Machine-learning estimates for materials that may not exist:

trigonal SbS in P-3m1 by ML-r²SCAN+rVV10 => vibrational Helmholtz energy A_vib at 298 K -40 meV atom⁻¹
V3AuC2 in P2/m by ML-r2SCAN meta-GGA => magnetic moment per atom 0.000 Bohr magnetons per atom
monoclinic Rb3CaMg2Bi3Te9 in P2_1/m by ML-r²SCAN with spin–orbit coupling => SOC-corrected r2SCAN band gap 0.88 eV
Ir2Se in C2/m by ML-r2SCAN meta-GGA => average acoustic velocity 2.33 km s⁻¹